Estimates, from a fitted model

ML-estimated total thermal conductivity [W/(m K)]:
TiIrAs | 10.7
In32Ga6S21 | 0.83
Dy2.95Er0.05NbO7 | 0.96
La3Fe5O12 | 4.32
LiErGe (space group #189) | 2.74
Mg2Nb0.8P0.2N3 | 5.0
HfTiSe4 | 2.75
CdBr | 1.11
Pb0.24Sr0.76Se | 1.38
Ag12Sb4O13 | 0.68
BaSiAg2Se4 | 0.469
Cs2AgWCl7 | 0.65
CdHfS3 | 1.63
Ag3GeP7 | 1.56
YCoRu (space group F-43m) | 11.4
YCoSb | 2.45
Sm2Ge2O7 | 2.56
TaAg3Se0.3S3.7 | 0.64
Br3Cl2Yb | 0.89
SmSbRu | 8.7
LiHf2ZnF11 | 1.58
ZrTlSbSe4 | 0.67
Rb4SrSO6 (space group #15) | 0.76
CdSr5Se6 | 1.58